Machine-learning estimates, not calculations

crystal, method, work of separation [J/m²]
Cmc21 Bi2GeO5(110) with a P63mc BeO(10-10) overlayer, ML-r2SCAN+rVV10, 1.2